Estimated by a model fitted to DFT

| crystal | method | remark | result |
|---|---|---|---|
| TiAl(101) (P4/mmm)/PbS(100) (Fm-3m) interface | ML-estimated r²SCAN+rVV10 | this method failed a lab check: work of separation | separation work 2.05 J/m2 |
| BeS(110) (F-43m)/ZnV2O6(001) (C2/m) interface | ML-estimated r²SCAN+rVV10 | - | separation work 0.73 J/m2 |
| Ba2ZnN2(001) (I4/mmm)/ZnSnP2(110) (I-42d) interface | ML-estimated r²SCAN+rVV10 | - | separation work 0.95 J/m2 |
| Tl(0001) (P63/mmc)/La2O2Se(0001) (P-3m1) interface | ML-estimated r²SCAN+rVV10 | this method failed a lab check: work of separation | separation work 0.48 J/m2 |
| PaN(100) (Fm-3m)/AgSbF6(100) (Ia-3) interface | ML-estimated r²SCAN+rVV10 | this method failed a lab check: work of separation | separation work 5.58 J/m2 |
| Li(110) on Ta-ended Ta2N(0001) (ε-Fe2N structure) | ML-estimated r²SCAN+rVV10 | this method has passed no lab check, and failed one on pairs that react | ideal work of separation (W_sep) 2.26 J/m2 |
| Pt3Ge(101) (I4/mcm)/BaMg2Bi2(0001) (P-3m1) interface | ML-estimated r²SCAN+rVV10 | this method failed a lab check: work of separation | separation work 1.89 J/m2 |
| ThNi2(10-10) (P6/mmm)/Pd3Sn(111) (Pm-3m) interface | ML-estimated r²SCAN+rVV10 | - | separation work 3.19 J/m2 |